| crystal | symmetry | theory | elastic stiffness constant C$_{33}$ [GPa] |
|---|---|---|---|
| NaUGeO$_5$ | C2/c, No. 15 | ML-r2SCAN+U | 158 |
| SrMg3GeP3 | P-3m1 | ML-DFT (r2SCAN) | 98 |
| Ca6RuBi2 | P-62m | ML-DFT (r2SCAN) | 61 |
| Ti$_3$Mo$_3$Ge$_2$Si | P$\bar{6}$2m, No. 189 | ML-DFT (r2SCAN) | 268 |
| Ca$_3$Mn$_2$N$_4$ | C2/m, No. 12 | ML-DFT (r2SCAN) | 190 |
| CuNiPdRu$_2$Pt$_{11}$ | R$\bar{3}$m, No. 166 | ML-DFT (r2SCAN) | 385 |
| LaScGa$_2$ | Amm2, No. 38 | ML-DFT (r2SCAN) | 116 |
| Sm$_5$Pu$_5$Bi$_8$Te$_2$ | Immm, No. 71 | ML-r2SCAN+rVV10 | 101 |
| Zr2Nb2Cu | I4/mmm | ML-DFT (r2SCAN) | 184 |
| CoP$_2$TeO$_8$ | P$\bar{1}$, No. 2 | ML-r2SCAN+U | 71 |
| FeCr$_3$(PO$_4$)$_4$ | Pm, No. 6 | ML-r2SCAN+U | 173 |
| La$_2$OS$_2$ | Cmc2$_1$, No. 36 | ML-DFT (r2SCAN) | 115 |
| (H3O)2SiF6 | C2/c | ML-r2SCAN+rVV10 | 43 |
| Y$_5$In | P4/mmm, No. 123 | ML-DFT (r2SCAN) | 64 |
| Sc₂ErC₂ | C2/c, #15 | ML-DFT (r2SCAN) | 199 |
| Cu$_3$La$_8$SnS$_{16}$ | R3m, No. 160 | ML-DFT (r2SCAN) | 96 |